Estimates from a network trained on simulations for known or invented materials (not simulated directly).

With an ML model of the study of a defect (r2SCAN+rVV10, against HSE06's band edges), we obtain for interstitial Rh in Mg2SbI (space group Pcca) (remark: further charges may be stable) a ΔH_f of the defect at E_F = E_VBM + E_g/2 in its most favorable growth limit of 2.4 eV.
With an ML model of the study of a defect (r2SCAN, against HSE06's band edges), we obtain for B replacing Si (BSi) in cubic Sc2Si2O7 (space group Fd-3m) (remark: further charges may be stable) a ΔH_f of the defect at E_F = E_VBM + E_g/2 in its most favorable growth limit of 2.1 eV.
With ML-r2SCAN with HSE06 band edges, we obtain for Nb replacing Mo (NbMo) in triclinic La3Mo4O16F (space group P-1) (in the growth that favours it most) (remark: further charges may be stable) an E_form (E_F at midgap) of 1.8 eV.
Calculations on H on the C site (HC) in triclinic C16H11FO4 (space group P-1) (in the growth that favours it most) with ML-r2SCAN with HSE06 band edges (remark: further charges may be stable) yield an E_form (E_F at midgap) of 1.2 eV.
With ML-r2SCAN+rVV10 with HSE06 band edges, we obtain for Tl replacing Mg (TlMg) in cubic ordered Mg0.25Hg0.75Te (space group P-43m) (in the growth that favours it most) (remark: further charges may be stable) an E_form (E_F at midgap) of 0.0 eV.
Calculations on Hf on Al's site in ScAlTeO6 (space group P-31c) (in the growth that favours it most) with ML-r2SCAN with HSE06 band edges (remark: further charges may be stable) yield an E_form (E_F at midgap) of 1.0 eV.
With ML-r2SCAN+rVV10 with HSE06 band edges, we obtain for interstitial Au in Sb2S3 (space group P-1) (in the growth that favours it most) (remark: further charges may be stable) an E_form (E_F at midgap) of 0.8 eV.
With ML-r2SCAN with HSE06 band edges, we obtain for C on As's site in Li4ZnAlAs3 (space group Cm) (in the growth that favours it most) (remark: further charges may be stable) an E_form (E_F at midgap) of 1.7 eV.
Calculations on a Te-site vacancy (VTe) in monoclinic HfTeSe4 (space group P2/m) (in the growth that favours it most) with ML-r2SCAN with HSE06 band edges (remark: further charges may be stable) yield an E_form (E_F at midgap) of 0.9 eV.
With ML-r2SCAN with HSE06 band edges, we obtain for Se vacancy in SrSc4Hg3Se10 (space group P-43m) (in the growth that favours it most) (remark: further charges may be stable) an E_form (E_F at midgap) of 0.8 eV.
With ML-r2SCAN with HSE06 band edges, we obtain for a B interstitial (B_i) in orthorhombic Ca5B6O14 (space group Aem2) (in the growth that favours it most) (remark: further charges may be stable) an E_form (E_F at midgap) of 2.7 eV.
Calculations on a Ga-site vacancy (VGa) in cubic LiGaGe (space group F-43m) (in the growth that favours it most) with ML-r2SCAN with HSE06 band edges (remark: further charges may be stable) yield an E_form (E_F at midgap) of 1.4 eV.